Compound & Symmetry & System & Method & Remark & Result \\
\hline
CdGa4P4S & R3m & Na on Cd's site, in the growth that favours it most & ML-r²SCAN with HSE06 band edges & further charges may be stable & formation energy (E$_F$ = E$_g$/2) 0.52 eV \\
non-crystalline Bi$_{27}$Si$_3$Se$_{70}$ & - & - & ML-r²SCAN+rVV10 & a learned potential made the glass & mass density 5.56 g cm⁻³ \\
PtTe$_2$/single-layer WSSe (S side down) & - & - & ML-r²SCAN+rVV10 & - & rigid work of separation 0.29 J m-2 \\
Cs3I2Br & P-3m1 & - & ML-r²SCAN+rVV10 & - & electron effective mass m* 0.38 m_0 \\
non-crystalline As$_{49}$S$_{51}$ & - & - & ML-r2SCAN meta-GGA & a learned potential made the glass & ε$_s$ 9.4 \\
bilayer PdSe & - & - & ML-r²SCAN+rVV10 & this method failed a lab check & energy per unit area required to separate the layers 0.573 J m-2 \\
NaCrO$_2$ (sodium chromite) & Pna2$_1$ & - & ML-r²SCAN+U & without LO-TO splitting & highest phonon wavenumber at q = 0 (without LO–TO splitting) 710 cm-1 \\
orthorhombic Cu$_3$Sn (100) grown on rhombohedral LaAlO$_3$ (01$\bar{1}$2), coincidence cell 3 & - & - & ML-r²SCAN+rVV10 & this method failed a lab check & work per unit area to separate the interface into two free surfaces 1.09 J m-2 \\